Machine-learning estimates, not calculations

With estimated DFT-HSE06, we obtain for the Lu-C pair (LuHf–CO) in ferroelectric orthorhombic hafnium(IV) oxide a binding energy for (C(O)–Lu(Hf))^2- from C(O)^- + Lu(Hf)^- (energy released on pairing) of -0.26 eV.

With ML-estimated DFT-r2SCAN, we obtain for Ge(i) diffusion in rhombohedral lanthanum aluminium oxide (space group R-3c) (q = 0) a migration barrier of 1.01 eV.

Calculations on the Cr-P pair (Cr(i)–P(C)) in carbon (space group Fd-3m) with ML-estimated DFT-HSE06 yield a binding energy for (P(C)–Cr(i))^3+ from P(C)^+ + Cr(i)^2+ (energy released on pairing) of -1.82 eV.

With ML-estimated DFT-r2SCAN, we obtain for V(Se)-mediated F(Se) diffusion in zinc-blende ZnSe (space group F-43m) (q = +1) a migration barrier of 2.24 eV.

Calculations on Sr on La's site next to interstitial Be in hexagonal La2O3 (space group P-3m1) with surrogate DFT-HSE06 yield a binding energy for (Sr(La)–Be(i))^+ from Sr(La)^- + Be(i)^2+ (energy released on pairing) of 0.48 eV.

Calculations on Sn on Ga's site next to interstitial K in wurtzite GaN (space group P63mc) with ML-estimated DFT-HSE06 (remark: shallow levels aren't counted) yield a trap depth Ec − Et (0/2+) of 0.11 eV.

With ML-predicted DFT-HSE06, we obtain for the Mg-Ba pair (MgHf–BaHf) in hafnium zirconate (space group Pc) (ordered alloy structure) a binding energy for (Ba(Hf)–Mg(Hf))^2- from Ba(Hf)^0 + Mg(Hf)^2- (energy released on pairing) of 1.17 eV.

With ML-estimated DFT-HSE06, we obtain for Y on Ti's site next to interstitial vanadium (V, which isn't a vacancy) in anatase TiO2 (space group I41/amd) (remark: shallow levels aren't counted) a trap level Et − Ev (0/+) of 3.2 eV.

With ML-estimated DFT-HSE06, we obtain for the Sc-Mn pair (ScB–MnB) in h-boron nitride (space group P63/mmc) (remark: shallow levels aren't counted) a trap level Et − Ev (0/+) of 1.59 eV.

Calculations on Cd on Al's site next to N on Al's site in wurtzite AlN (space group P63mc) with ML-predicted DFT-HSE06 yield a binding energy for (Cd(Al)–N(Al))^3- from Cd(Al)^- + N(Al)^2- (energy released on pairing) of -0.35 eV.

Calculations on a complex of vanadium at an interstitial site and Ge at the Y position in cubic yttrium sesquioxide with ML-predicted DFT-HSE06 (remark: shallow levels aren't counted) yield a trap level Et − Ev (3+/4+) of 2.09 eV.

Calculations on interstitial H next to interstitial O in zinc-blende GaSb (space group F-43m) with ML-estimated DFT-HSE06 yield a binding energy for (H(i)–O(i))^+ from H(i)^+ + O(i)^0 (energy released on pairing) of 0.38 eV.